Estimated by a model fitted to DFT

wurtzite GaN [P63mc], single Ag atom replacing Ga in the first coordination shell of the Ga_i defect / ML-estimated HSE06 / defect-pair binding energy for Ag_Ga(-1) + Ga_i(+3) → Ag_Ga–Ga_i(+2): 3.06 eV
β-Ga2O3, nearest-neighbor pair of Nb at a Ga site and Be on the Ga site / ML-HSE06 / energy gain upon Be_Ga(-1) + Nb_Ga(+2) → Be_Ga–Nb_Ga(+1): 1.11 eV
c-In2O3, Ti on the In sublattice and Sb at a site normally held by In on neighbouring sites / estimated HSE06 / complex binding energy with E_F at the conduction band's bottom: -0.56 eV
4H-silicon carbide [P63mc, #186], complex of Ti incorporated on the C sublattice and vanadium incorporated on the Si sublattice / ML-estimated HSE06 / E_bind for Ti_{C} (q = 0) + vanadium_{Si} (q = +1) ⇌ (Ti_{C}-vanadium_{Si}) (q = +1) (> 0 is attractive): 1.1 eV